Estimated by a model fitted to DFT

P-31m Ta2N(10-10) on R-3 BaSnF6(01-12) by estimated r2SCAN+rVV10 (remark: this method failed a lab check: work of separation) → separation work 1.76 J m⁻²
Cu₂CdGeSe₄(001) deposited on LaOBr(001) by estimated r2SCAN+rVV10 → separation work 0.36 J m⁻²
ScGe₂(021) deposited on TiS₃(101̄) by estimated r2SCAN+rVV10 (remark: this method failed a lab check: work of separation) → separation work 0.68 J m⁻²
Hf₃Si₂(110) deposited on SnTe(110) by estimated r2SCAN+rVV10 (remark: this method failed a lab check: work of separation) → separation work 2.55 J m⁻²